a BeTi/a-SiO$_2$ stack was studied in ML-r²SCAN (remark: a learned potential made the glass), where its unrelaxed work of separation equals 3.13 J m-2. the tetragonal PrOBr(001)/cubic SrTiO$_3$(100) heterojunction was studied in ML-r2SCAN+rVV10 with HSE06 band edges (remark: 4f levels left out), where its valence band offset of PrOBr with respect to SrTiO$_3$ equals -1.40 eV.